Estimated by a model fitted to DFT

We ran ML-estimated hybrid DFT (HSE06) on the P-H pair (P_Si–H_i) in Si and found that its binding energy (P_Si^{+1} + H_i^{+1} → (P_Si–H_i)^{+2}, positive means attraction) is -0.48 eV.
We ran estimated hybrid DFT (HSE06) on the F-Y pair (FN–YGa) in Ga1 N1 and found that its binding energy (F_N^{0} + Y_Ga^{0} → (F_N–Y_Ga)^{0}, positive means attraction) is 0.8 eV.
We ran ML-predicted hybrid DFT (HSE06) on the I-O pair (I_O–O_i) in m-ZrO2 and found that its binding energy (neutral defects, positive means attraction) is 2.75 eV.
When the Ti-Mn pair (Ti_Hf–Mn_i) in monoclinic HfO2 is calculated with estimated hybrid DFT (HSE06), the binding energy (Ti_Hf^{0} + Mn_i^{+2} → (Ti_Hf–Mn_i)^{+2}, positive means attraction) is 0.52 eV.
When the F-Fe pair (F_O–Fe_i) in Mg1 O1 is calculated with ML-hybrid DFT (HSE06), the binding energy (neutral defects, positive means attraction) is 0.56 eV.
When the K-Na pair (K_i–Na_i) in α-quartz SiO2 is calculated with ML-estimated hybrid DFT (HSE06), the binding energy (K_i^{-1} + Na_i^{+1} → (K_i–Na_i)^{0}, positive means attraction) is 1.94 eV.
We ran ML-estimated hybrid DFT (HSE06) on the Ag-Zn pair (AgGe–ZnGe) in alpha-quartz GeO2 (P3121) and found that its binding energy (neutral defects, positive means attraction) is 1.62 eV.
We ran ML-hybrid DFT (HSE06) on the Be-Zn pair (BeZr–ZnZr) in monoclinic Hf1 O4 Zr1 (Pc) (ordered alloy) and found that its binding energy (neutral defects, positive means attraction) is 1.62 eV.